Rough figures, taken from calculations and perturbed at random.

Next is a Σ27(115) grain boundary in Rh with P in hole 1, where approximate r²SCAN (VASP, on a learned potential's structure, cutoff ev: 450, mesh ang: 32, semicore: True) puts the average segregation energy per defect at about -1.7 eV.
The approximate r²SCAN+rVV10 with HSE06 band edges prediction for the φ_Bn of I41/amd Mo2N(001) on I4/mmm Ba2HfS4(001) (remark: this method failed a lab check: a barrier's change between two metals on one substrate) is about -0.30 eV.
The approximate r2SCAN meta-GGA number for the migration barrier for 3D percolation of Mn migration by the interstitial mechanism in SiGe (F-43m, ordered zinc-blende, charge +1, unpaired electrons: 4) is 0.41 eV.
Question: For a Σ5(310) grain boundary in Cu with S in hole 1 and O in hole 2, what is the average segregation energy per defect in approximate r²SCAN (VASP, on a learned potential's structure, coarse mesh)? Answer: -1.03 eV.
Approximate r2SCAN meta-GGA energy to transfer the dopant from the GaAs interior to the interface for Al0.5Ga0.5As on (001) GaAs with Se substitution for As at the interface (0.78·10¹⁴ at./cm²): 0.0 eV.
Evaluating the energy to transfer the dopant from the GaAs interior to the interface for Cd in place of Al or Ga at the interface of Al0.25Ga0.75As on GaAs(001) (1.56×10¹⁴ per cm²) with approximate r2SCAN meta-GGA gives about -0.01 eV.
Within approximate r²SCAN+rVV10 with HSE06 band edges, the φ_Bn for Pm-3m Ti3AlN(110) on P21/c SrBiO3(010) (remark: this method failed a lab check: a barrier's change between two metals on one substrate) comes to 0.1 eV.
